Estimated by a model fitted to DFT

Compound & Theory & Remark & Work of separation [J m-2] \\
\hline
P-6m2 WC(10-11) on Pm-3m FeCo(110) & surrogate r²SCAN+rVV10 & - & 4.44 \\
fcc Cu(111)/trigonal SnS$_2$(0001) junction & surrogate r²SCAN+rVV10 & this method failed a lab check: work of separation & 1.1 \\
face-centered cubic Pb(100)/NaCl-type TbAs(100) junction & surrogate r²SCAN+rVV10 & - & 0.8 \\
body-centered cubic Nb(100)/cubic GaN(110) junction & surrogate r²SCAN+rVV10 & this method failed a lab check: work of separation & 2.9 \\